# Approximate values from a learned model for real and hypothetical materials (not first-principles results)

| crystal | space group | system | functional | remark | E(+1/0) - E<sub>VBM</sub> [eV] |
|---|---|---|---|---|---|
| monoclinic Rb<sub>3</sub>La<sub>2</sub>AuS<sub>4</sub> (rubidium lanthanum gold sulfide) | P2/m, No. 10 | lanthanum vacancy (V<sub>La</sub>) | ML-HSE06 | further charges may be stable | 0.49 |
| monoclinic S4 Sn2 Te1 | P2<sub>1</sub>/c, No. 14 | tin-on-tellurium antisite defect (Sn<sub>Te</sub>) | ML-r²SCAN+rVV10 with HSE06 band edges | further charges may be stable | 0.61 |
| rhombohedral Cu1 S3 Sb1 | R-3, No. 148 | magnesium-on-copper substitution (Mg<sub>Cu</sub>) | ML-HSE06 | further charges may be stable | 0.82 |
| HfV2O7 | Pa-3 | F on O's site | ML-r²SCAN with HSE06 band edges | further charges may be stable | 3.22 |
| hexagonal Ag1 La3 S7 Si1 | P6<sub>3</sub>, No. 173 | gallium-on-lanthanum substitution (Ga<sub>La</sub>) | ML-r²SCAN with HSE06 band edges | further charges may be stable | 0.42 |
| orthorhombic BaZrS3 | Pnma | Th dopant on a Ba site | ML-r²SCAN+rVV10 with HSE06 band edges | further charges may be stable | 1.86 |
| tetragonal BaCu<sub>2</sub>O<sub>2</sub> (barium copper oxide) | I4<sub>1</sub>/amd, No. 141 | lanthanum-on-barium substitution (La<sub>Ba</sub>) | ML-HSE06 | further charges may be stable | 2.61 |
| Ti8SiGe3Te24 | P2/c | interstitial Ge | ML-r²SCAN with HSE06 band edges | further charges may be stable | 0.45 |
| tetragonal Hf<sub>2</sub>Pd<sub>2</sub>AlSb (hafnium palladium aluminum antimonide) | I-42d, No. 122 | tellurium-on-antimony substitution (Te<sub>Sb</sub>) | ML-r²SCAN with HSE06 band edges | further charges may be stable | 0.66 |
| tetragonal CsNaTe (cesium sodium telluride) | P4/nmm, No. 129 | fluorine-on-tellurium substitution (F<sub>Te</sub>) | ML-r²SCAN+rVV10 with HSE06 band edges | further charges may be stable | 2.18 |
| triclinic Na<sub>4</sub>WO<sub>5</sub> (sodium tungsten oxide) | P-1, No. 2 | magnesium-on-sodium substitution (Mg<sub>Na</sub>) | ML-HSE06 | further charges may be stable | 4.10 |
| monoclinic Na1 O4 P1 Zn1 | P2<sub>1</sub>/c, No. 14 | magnesium-on-sodium substitution (Mg<sub>Na</sub>) | ML-r²SCAN with HSE06 band edges | further charges may be stable | 5.12 |
| monoclinic Y<sub>4</sub>Al<sub>2</sub>O<sub>9</sub> | - | yttrium self-interstitial (Y<sub>i</sub>) | ML-r²SCAN with HSE06 band edges | further charges may be stable | 5.34 |
| Sr3GaN3 | P63/m | Gd on Sr's site | ML-HSE06 | further charges may be stable; 4f levels left out | 1.38 |
| Ga3FeMo4Se8S4 | P-1 | Se on Ga's site | ML-HSE06 | further charges may be stable | 0.34 |
| tetragonal Ca<sub>4</sub>Bi<sub>2</sub>O (calcium bismuth oxide) | I4/mmm, No. 139 | lanthanum-on-calcium substitution (La<sub>Ca</sub>) | ML-HSE06 | further charges may be stable | 1.40 |
| InGaP2 | I-42d | P on Ga's site | ML-HSE06 | further charges may be stable | 1.19 |
| BiIrSe | P213 | Cl on Se's site | ML-r²SCAN with HSE06 band edges | further charges may be stable | 1.15 |
| rhombohedral RbScO<sub>2</sub> (rubidium scandium oxide) | R-3m, No. 166 | scandium self-interstitial (Sc<sub>i</sub>) | ML-r²SCAN with HSE06 band edges | further charges may be stable | 4.55 |
| triclinic C<sub>8</sub>H<sub>9</sub>BO<sub>5</sub> | P-1, No. 2 | boron-on-carbon antisite defect (B<sub>C</sub>) | ML-DD-RSH-CAM | further charges may be stable | 2.20 |
| C5H11NO | Fdd2 | N on H's site | ML-r²SCAN with HSE06 band edges | further charges may be stable | 0.98 |
| trigonal Al1 C3 N1 Si3 | P3m1, No. 156 | silicon self-interstitial (Si<sub>i</sub>) | ML-HSE06 | further charges may be stable | 2.66 |
| In3AlP4 | P-43m | Sn on In's site | ML-HSE06 | further charges may be stable | 2.01 |
| orthorhombic As4 Ga4 Hg1 Se1 | Imm2, No. 44 | zirconium-on-arsenic substitution (Zr<sub>As</sub>) | ML-DD-RSH-CAM | further charges may be stable | 0.61 |